crystal	symmetry	theory	remark	result
Sr2Si (distrontium silicide)	Pnma, #62	ML-r²SCAN	-	ε_inf 12.0
amorphous SiO2/HfO2 gate stack with 3.6×10¹⁴ cations/cm² in its 50% Tc–50% Sc oxide dipole layer	-	ML-r²SCAN	a learned potential made the glass; this method failed a lab check; the HfO2 is largely crystalline	Vth change -0.208 V